Output of a DFT surrogate for real and hypothetical materials (not first-principles results):

crystal	symmetry	functional	onset of direct absorption at 10 per μm [eV]
PuSbO5	No. 15	ML-r²SCAN+U shifted to the HSE06 gap	3.60
BaSb6O4(AsO4)4	P-1	ML-r²SCAN shifted to the HSE06 gap with spin–orbit coupling	4.60
CaV2AsO8	Cmmm	ML-r²SCAN shifted to the HSE06 gap	2.78
Hg2InBCl4	Cm	ML-r²SCAN+rVV10 shifted to the HSE06 gap	1.50
Hf2Ag3NaO6	No. 8	ML-r²SCAN shifted to the HSE06 gap with spin–orbit coupling	4.17
UV2MoO6	R3	ML-r²SCAN+U shifted to the HSE06 gap	2.13
K2(HBr2)Br	Immm	ML-r²SCAN+rVV10 shifted to the HSE06 gap	6.25
IrCuSiS4	No. 74	ML-r²SCAN shifted to the HSE06 gap	2.69
SrHSe	No. 14	ML-r²SCAN shifted to the HSE06 gap with spin–orbit coupling	4.10
C14H12ClTiO	No. 2	ML-r²SCAN+rVV10 shifted to the HSE06 gap	4.25
BiBeO2	P21/c	ML-r²SCAN shifted to the HSE06 gap	1.56
AlNa3S3	No. 14	ML-r²SCAN+rVV10 shifted to the HSE06 gap	5.19
K3SbBr6	No. 185	ML-r²SCAN+rVV10 shifted to the HSE06 gap	3.79
Bi10Fe7O18F8	No. 2	ML-r²SCAN+U+rVV10 shifted to the HSE06 gap	3.96
GdKSiSe4	No. 4	ML-r²SCAN+rVV10 shifted to the HSE06 gap	3.70
NpFeBr4	No. 15	ML-r²SCAN+rVV10 shifted to the HSE06 gap	3.03
RbMgCl2F	I4/mcm	ML-r²SCAN shifted to the HSE06 gap	7.85
Ru4Cr3MnS8F8	No. 25	ML-r²SCAN+U+rVV10 shifted to the HSE06 gap	1.53
ordered Sr2Ta0.25Nb0.75NO3	No. 71	ML-r²SCAN shifted to the HSE06 gap	3.20
Cu2MnLiI4	No. 1	ML-r²SCAN+rVV10 shifted to the HSE06 gap	3.47
ordered K0.5Rb0.5HCl2	No. 97	ML-r²SCAN shifted to the HSE06 gap with spin–orbit coupling	7.40
Nb2Sr2O7	No. 4	ML-r²SCAN shifted to the HSE06 gap	5.09
C16H16N2O4S	No. 4	ML-r²SCAN+rVV10 shifted to the HSE06 gap	4.21
Pb2As2O7	No. 2	ML-r²SCAN shifted to the HSE06 gap	5.05
FrN2H5	No. 62	ML-r²SCAN+rVV10 shifted to the HSE06 gap	5.31
K2HgSe2O6	No. 166	ML-r²SCAN shifted to the HSE06 gap	4.80
ordered Cs0.75K0.75Li0.5CdH2F2	No. 164	ML-r²SCAN shifted to the HSE06 gap	5.03
ZrFeLi4O6	No. 5	ML-r²SCAN+U shifted to the HSE06 gap	2.44
Hg2MnTe3	Imm2	ML-r²SCAN shifted to the HSE06 gap with spin–orbit coupling	1.73
VCrTl2F6	No. 139	ML-r²SCAN+U shifted to the HSE06 gap	4.83
Ag4CdSi2O7	Cc	ML-r²SCAN shifted to the HSE06 gap	3.94
Ta3Ba2RbS10	No. 123	ML-r²SCAN shifted to the HSE06 gap	2.40